Approximate values from a learned model.

vanadium(V) oxide (Cc, No. 9), point defect F_{O} | ML-r²SCAN with HSE06 band edges (remark: further charges may be stable) | donor level (+1/0) above Ev 2.49 eV
CdGaCrO₄ (Imma, No. 74), for T = 300 K | ML-r²SCAN+U | lattice thermal conductivity without isotope scattering 14.4 W/m·K
Ge₃Sb₂O₄I₄ (Cmce, No. 64) | ML-r²SCAN+U+rVV10 and HSE06 | static εr 14.6
Tl₂LaAcS₄ (P2/m, No. 10) | ML-r²SCAN+rVV10 | valence-band hole effective mass 0.47 m0